Surrogate-model predictions

When barium bismuthate (111) on top of SrMg2N2 (0001) is calculated with ML-predicted r2SCAN+rVV10, the work of separation is 1.2 J/m^2. When Pm-3m HoRh(110) on Pm-3m Ca3SnO(110) is calculated with ML-predicted r2SCAN+rVV10 (remark: this method failed a lab check: work of separation), the work of separation is 1.3 J/m^2. When In(101) on SnO2(100) (rutile structure) is calculated with ML-predicted r2SCAN+rVV10 (remark: this method failed a lab check: a work of adhesion's change between two substrates), the work of separation is 1 J/m^2. We ran ML-predicted r2SCAN+rVV10 on hafnium (0001) on top of Ge2As2Te5 (0001) (remark: this method failed a lab check: work of separation) and found that its work of separation is 2.1 J/m^2. We ran ML-predicted r2SCAN+rVV10 on P4/mmm MnPt(101) on P-6m2 WN(10-10) and found that its work of separation is 2.3 J/m^2. We ran ML-predicted r2SCAN+rVV10 on tellurium (10-10) on top of InGaO3 (0001) and found that its work of separation is 0.3 J/m^2. When Pnma Sr2Si(001) on Fm-3m KF(100) is calculated with ML-predicted r2SCAN+rVV10, the work of separation is 0.4 J/m^2. We ran ML-predicted r2SCAN+rVV10 on La4Ti3O12 (10-14) on top of Ag2ZnSiO4 (010) and found that its work of separation is 1.3 J/m^2.